Approximate values from a learned model for known or invented materials

When Ba₇O₂₄Ru₈Sr (No. 1) is calculated with ML-HSE06 hybrid DFT, the ion-clamped dielectric constant is 7.4.
When O₄TeZn (No. 13) is calculated with ML-HSE06 hybrid DFT, the ion-clamped dielectric constant is 4.0.
We ran ML-HSE06 hybrid DFT on AsNbO₆Pb (No. 149) and found that its ion-clamped dielectric constant is 4.5.
When B₄Ca₃O₁₆Sc₄Sr (No. 4) is calculated with ML-HSE06 hybrid DFT, the ion-clamped dielectric constant is 3.3.
When Br₆Rb₂Sn (No. 225) is calculated with ML-r2SCAN and r2SCAN+rVV10, the ion-clamped dielectric constant is 3.4.
We ran ML-r2SCAN meta-GGA on CdBe3Se4 (I-42m) and found that its r2SCAN electronic dielectric constant is 5.9.
When F₃H₄NSr (No. 14) is calculated with ML-HSE06 hybrid DFT, the ion-clamped dielectric constant is 2.2.
We ran ML-HSE06 hybrid DFT on ordered Mg₀.₅Zn₀.₅S (No. 3) and found that its ion-clamped dielectric constant is 4.4.
We ran ML-HSE06 hybrid DFT on K₂O₁₅SbU₃Zn (No. 225) and found that its ion-clamped dielectric constant is 3.9.
We ran ML-r2SCANh on Ti2NbO5N (P21/c) and found that its ion-clamped dielectric constant is 6.8.
We ran ML-HSE06 hybrid DFT on C₁₁H₂₁NO₄ (No. 4) and found that its ion-clamped dielectric constant is 2.3.
We ran ML-HSE06 hybrid DFT on Na3AlTe3 (C2/m) and found that its ion-clamped dielectric constant is 4.7.
When Li4Cu2TiSnO8 (Pm-3m) is calculated with ML-HSE06, on the structure from r2SCAN+U, the ion-clamped dielectric constant is 4.4.
When ordered Ti₀.₇₅Hf₀.₂₅O₂ (No. 58) is calculated with ML-r2SCAN meta-GGA, the ion-clamped dielectric constant is 6.1.
We ran ML-r2SCAN and HSE06 on ZnCdBi4O9 (P-1) and found that its ion-clamped dielectric constant is 5.7.
When O₈P₂RbSb (No. 2) is calculated with ML-r2SCAN meta-GGA, the ion-clamped dielectric constant is 2.6.
We ran ML-r2SCAN meta-GGA on GeRb₂Se₄Zn (No. 121) and found that its r2SCAN electronic dielectric constant is 4.9.
We ran ML-HSE06 hybrid DFT on CaLiSeTe₂Y (No. 63) and found that its ion-clamped dielectric constant is 6.7.
When Ca4SbCl5 (I41/amd) is calculated with ML-r2SCAN meta-GGA, the ion-clamped dielectric constant is 3.8.
When Ca4Mn3O10 (Cmce) is calculated with ML-r2SCAN+U and HSE06, the ion-clamped dielectric constant is 5.0.
We ran ML-r2SCAN meta-GGA on AgKO₄S (No. 159) and found that its ion-clamped dielectric constant is 2.6.
When Rb2LuGe4Au2Cl15 (C2/c) is calculated with ML-r2SCAN meta-GGA, the r2SCAN electronic dielectric constant is 3.3.
We ran ML-r2SCAN meta-GGA on GeO₈P₂Sr (No. 15) and found that its ion-clamped dielectric constant is 2.8.
We ran ML-r2SCAN meta-GGA on MgSc₂Se₄ (No. 227) and found that its r2SCAN electronic dielectric constant is 6.6.
We ran ML-r2SCAN meta-GGA on C₁₆H₁₆O₄S (No. 2) and found that its ion-clamped dielectric constant is 2.9.
We ran ML-r2SCAN and r2SCAN+rVV10 on NbO2Cl2 (C2/m) and found that its ion-clamped dielectric constant is 3.7.
When ScIrNbO6 (P42nm) is calculated with ML-r2SCAN and HSE06, the ion-clamped dielectric constant is 6.5.
When As₂CaF₁₂ (No. 2) is calculated with ML-r2SCAN and r2SCAN+rVV10, the ion-clamped dielectric constant is 2.0.
We ran ML-r2SCAN meta-GGA on NaS₂Sm (No. 166) and found that its r2SCAN electronic dielectric constant is 4.9.
We ran ML-HSE06 hybrid DFT on S₇Sn₂Sr₃ (No. 14) and found that its ion-clamped dielectric constant is 4.8.
When BiNaOTe (No. 129) is calculated with ML-r2SCAN meta-GGA, the r2SCAN electronic dielectric constant is 12.
When CuCdAlS3 (Cm) is calculated with ML-r2SCAN meta-GGA, the r2SCAN electronic dielectric constant is 6.1.